Neural-network predictions (not first-principles results)

Calculations on a native Hf interstitial in Hf1 N2 Zn1 (P3m1) with ML-HSE06 hybrid DFT (remark: further charges may be stable) yield a transition level above valence band (0/-1) of 2.7 eV. With ML-r2SCAN meta-GGA, we obtain for MnPtAl11 (C2/m) an estimated band gap of 0.0 eV. With ML-r2SCAN+rVV10, we obtain for CH3NdO7S (P41) an electron effective mass of 8 electron masses. With ML-r2SCAN meta-GGA, we obtain for Cu7 Mg1 Pd8 Sc1 Ti7 (I4mm) an estimated band gap of 0.0 eV. Calculations on ZrNi3 on H-terminated diamond(110) with ML-r2SCAN with HSE06 band edges (remark: this method failed a lab check) yield an electron barrier of 4.6 eV. With ML-r2SCAN+rVV10, we obtain for Sr7SnGe3Pd3 (C2/m) a plasma frequency of 2.0 eV. Calculations on an Ag5 As3 Ba1(010) slab (Cmcm) with ML-r2SCAN meta-GGA yield a surface energy of 0.6 J/m². Calculations on amorphous Si–Y–Al–O (18.2 at.% Si, 12 at.% Y, 6.2 at.% Al and 63.6 at.% O) with an ML model of a learned potential yield a density of 3.4 g/cm³. With ML-r2SCAN+rVV10, we obtain for amorphous Ta–Ti–Ba–Ge–O (20.8 at.% Ta, 4.3 at.% Ti, 3.4 at.% Ba, 2.5 at.% Ge and 69 at.% O) (remark: a learned potential made the glass) a formation energy of -3.0 eV/atom. With ML-r2SCAN+rVV10, we obtain for ordered BiSbTe0.5Se2.5S (Cm) (temperature: 300) a mean lattice thermal conductivity with one isotope of each element at 300 K by the Boltzmann equation in r2SCAN of 1.0 W/(m K). With ML-r2SCAN meta-GGA, we obtain for Hf2Ni on AlGaSb2(110) an interface energy of 0.3 J/m². With ML-HSE06 + SOC, we obtain for an AlSb/AlxGa1−xAs (x = 0.25) heterostructure (substrate: InP(110)) (remark: this method failed a lab check) an electron barrier from the first layer into the second of -0.4 eV.